Properties predicted by machine learning for possibly hypothetical materials:

| crystal | method | remark | work of separation [J/m²] |
|---|---|---|---|
| Nb<sub>2</sub>Se<sub>3</sub>(10-1) [P2<sub>1</sub>/m] deposited on NbSi<sub>2</sub>(10-10) [P6<sub>2</sub>22], coincidence cell 3 | ML-r2SCAN+rVV10 | this method failed a lab check | 1.35 |
| BaAl<sub>2</sub>Te<sub>4</sub>(100) [P4/nbm] deposited on BeSe(110) [F-43m] | ML-r2SCAN+rVV10 | this method failed a lab check | 0.15 |
| P-31m Ta2N(10-10) on Fm-3m TiC(100) | ML-r2SCAN+rVV10 | this method failed a lab check | 3.60 |
| Cu(110) [Fm-3m] deposited on GaAs(110) [F-43m] | ML-r2SCAN+rVV10 | this method failed a lab check | 1.86 |
| Cu<sub>2</sub>ZnGeTe<sub>4</sub>(001) [I-4] deposited on InP(110) [F-43m] | ML-r2SCAN+rVV10 | this method failed a lab check | 0.85 |
| RuTe<sub>2</sub>(100) [Pa-3] deposited on Ba<sub>3</sub>As<sub>2</sub>O<sub>8</sub>(01-12) [R-3m] | ML-r2SCAN+rVV10 | this method failed a lab check | 0.49 |
| KO(111) [Cmce] deposited on RuTe<sub>2</sub>(111) [Pa-3] | ML-r2SCAN+rVV10 | this method failed a lab check | 0.43 |
| Ba<sub>3</sub>P<sub>4</sub>(110) [Fdd2] deposited on BaAl<sub>2</sub>Te<sub>4</sub>(100) [P4/nbm] | ML-r2SCAN+rVV10 | this method failed a lab check | 0.42 |